ML estimates for real and hypothetical materials (not first-principles results):

D8m W5Si3(110) on top of tetragonal Ca4As2O(001)
functional: ML-r²SCAN+rVV10
remark: this method failed a lab check
ideal work of separation (W_sep): 1.61 J/m^2

monoclinic ScAl3N4(010) [wurtzite (11-20)] on top of rhombohedral CuInO2(01-12)
functional: ML-r²SCAN+rVV10
remark: this method failed a lab check
ideal work of separation (W_sep): 1.96 J/m^2

cubic GaSb(110) on top of cubic ZnGa2O4(100), coincidence cell 2
functional: ML-r²SCAN+rVV10
remark: this method failed a lab check
ideal work of separation (W_sep): 1.28 J/m^2

face-centered cubic Al(111) on top of tetragonal GeO2(100), coincidence cell 2
functional: ML-r²SCAN+rVV10
remark: this method failed a lab check
ideal work of separation (W_sep): 2.15 J/m^2

hexagonal TiSe(10-10) on top of cubic ScPd3(111)
functional: ML-r²SCAN+rVV10
remark: this method failed a lab check
ideal work of separation (W_sep): 2.18 J/m^2

Pm-3m CsBr(110) on Fd-3m HfMo2(111)
functional: ML-r²SCAN+rVV10
remark: this method failed a lab check
ideal work of separation (W_sep): 0.90 J/m^2

F-43m BP(100) on P42/mnm GeO2(101)
functional: ML-r²SCAN+rVV10
remark: this method failed a lab check
ideal work of separation (W_sep): 3.18 J/m^2

tetragonal MgF2(100) on top of hexagonal BaAgSb(0001)
functional: ML-r²SCAN+rVV10
remark: this method failed a lab check
ideal work of separation (W_sep): 0.34 J/m^2

Pnma TiB(001) on I4/mmm Y2BiO2(103)
functional: ML-r²SCAN+rVV10
remark: this method failed a lab check
ideal work of separation (W_sep): 2.23 J/m^2

P63/mmc V2GaC(10-10) on C2/m TaSb2(20-1)
functional: ML-r²SCAN+rVV10
remark: this method failed a lab check
ideal work of separation (W_sep): 1.44 J/m^2

AlB2-type ThNi2(0001) on top of cubic HfN(100)
functional: ML-r²SCAN+rVV10
remark: this method failed a lab check
ideal work of separation (W_sep): 3.41 J/m^2

orthorhombic MoP2(021) on top of SiC(111)B [F-43m]
functional: ML-r²SCAN+rVV10
remark: this method failed a lab check
ideal work of separation (W_sep): 3.12 J/m^2

rhombohedral IrF3(01-12) on top of tetragonal MgF2(100)
functional: ML-r²SCAN+rVV10
remark: this method failed a lab check
ideal work of separation (W_sep): 1.71 J/m^2

corundum-type Cr2O3(01-12) on top of tetragonal BaTiO3(210)
functional: ML-r²SCAN+rVV10
remark: this method failed a lab check
ideal work of separation (W_sep): 1.79 J/m^2

tetragonal Ga2AsP(112) [zincblende (110)] on top of cubic GaSb(111)B, coincidence cell 3
functional: ML-r²SCAN+rVV10
remark: this method failed a lab check
ideal work of separation (W_sep): 0.86 J/m^2

orthorhombic KO(110) on top of half-Heusler DyNiSb(110)
functional: ML-r²SCAN+rVV10
remark: this method failed a lab check
ideal work of separation (W_sep): 1.29 J/m^2

P42/mnm RuO2(110) on Fd-3m C(111), fit 4
functional: ML-r²SCAN+rVV10
remark: this method failed a lab check
ideal work of separation (W_sep): 3.74 J/m^2

tetragonal Sr2TiO4(001) on top of rhombohedral RbLuO2(0001)
functional: ML-r²SCAN+rVV10
remark: this method failed a lab check
ideal work of separation (W_sep): 0.23 J/m^2

Fm-3m AgBr(100) on Fd-3m Si(100), fit 2
functional: ML-r²SCAN+rVV10
remark: this method failed a lab check
ideal work of separation (W_sep): 1.20 J/m^2

R-3m Bi2Te2Se(0001) on I4/mmm Bi2O2Te(112)
functional: ML-r²SCAN+rVV10
remark: this method failed a lab check
ideal work of separation (W_sep): 0.37 J/m^2

cubic BaF2(111) on top of orthorhombic Ag2BaSnS4(100)
functional: ML-r²SCAN+rVV10
remark: this method failed a lab check
ideal work of separation (W_sep): 0.36 J/m^2

tetragonal Nd2O2Te(103) on top of tetragonal CuInSe2(110)
functional: ML-r²SCAN+rVV10
remark: this method failed a lab check
ideal work of separation (W_sep): 0.74 J/m^2

rhombohedral KNdTe2(10-14) on top of scheelite-type CaWO4(112)
functional: ML-r²SCAN+rVV10
remark: this method failed a lab check
ideal work of separation (W_sep): 0.65 J/m^2

cubic Ni3Ge(110) on top of half-Heusler ZrCoBi(110)
functional: ML-r²SCAN+rVV10
remark: this method failed a lab check
ideal work of separation (W_sep): 3.67 J/m^2

Fe2P-type Pd2Si(11-21) on top of monoclinic LaTaO4(001)
functional: ML-r²SCAN+rVV10
remark: this method failed a lab check
ideal work of separation (W_sep): 1.08 J/m^2

hexagonal MoSe2(0001) on top of B3 AlSb(110)
functional: ML-r²SCAN+rVV10
remark: this method failed a lab check
ideal work of separation (W_sep): 0.22 J/m^2

Im-3m Nb(110) on I-42d CuPN2(100)
functional: ML-r²SCAN+rVV10
remark: this method failed a lab check
ideal work of separation (W_sep): 4.03 J/m^2

tetragonal NbP(001) on top of tetragonal Pb2ZrTiO6(110) [perovskite (100)]
functional: ML-r²SCAN+rVV10
remark: this method failed a lab check
ideal work of separation (W_sep): 2.64 J/m^2

body-centered cubic Li(110) on top of cubic MnS(100)
functional: ML-r²SCAN+rVV10
remark: this method failed a lab check
ideal work of separation (W_sep): 1.09 J/m^2

rhombohedral Ba3As2O8(0001) on top of monoclinic In2Ge2O7(010)
functional: ML-r²SCAN+rVV10
remark: this method failed a lab check
ideal work of separation (W_sep): 1.06 J/m^2

hexagonal BaAg5(0001) on top of orthorhombic ZnAs(010)
functional: ML-r²SCAN+rVV10
remark: this method failed a lab check
ideal work of separation (W_sep): 1.25 J/m^2

face-centered cubic Al(111) on top of tetragonal InGaSb2(001) [zincblende (100)]
functional: ML-r²SCAN+rVV10
remark: this method failed a lab check
ideal work of separation (W_sep): 0.92 J/m^2